* Nd3YO6 [R-3m]: ML-r2SCAN, quasi-harmonic to first order mean linear thermal expansion at 300 K by r2SCAN 7 10⁻⁶/K
* CdSnP2 [I-42d], Pb on Cd's site, in the growth that favours it most: ML-r2SCAN+rVV10 with HSE06 band edges (remark: further charges may be stable) formation energy with Fermi level in mid gap 0.9 eV
* Ti28Au12Zn2C21 [P-1], (001) surface: ML-DFT-r2SCAN adsorption energy of CH3 by r2SCAN 0.5 eV
* WMnNa2Y4O10 [C2/c, no. 15]: ML-r2SCAN+U bulk modulus 126 GPa
* crystalline W3VN4 on a-HfSiO4: ML-DFT-r2SCAN (remark: a learned potential made the glass) unrelaxed work of separation 0.9 J/m²
* melt-quenched amorphous 37.9Nb2O5·62.1TiO2: ML-r2SCAN+rVV10 (remark: a learned potential made the glass) formation energy -3.0 eV/atom
* VBaRbSe4 [F-43m, no. 216]: ML-DFT-HSE06 predicted band gap 1.8 eV
* Dy2SrS4 [Pnma, no. 62]: ML-DFT-HSE06 electronic permittivity 5.3